Properties predicted by machine learning for materials that may not exist (not simulated directly)

Calculations on Cs2SnSe2 [Ibam] with ML-r2SCAN+rVV10 yield a hole effective mass m_h* of 1.35 m₀.
With ML-r2SCAN, we obtain for LiInSiO4 [Pnma] a conduction-band effective mass of 0.44 m₀.